Neural-network predictions

When triclinic CdY$_{2}$Te$_{3}$S (space group P1, #1) is calculated with ML-r²SCAN+rVV10 and r²SCAN, the k²_max (thickness-shear mode) is 1.0 %.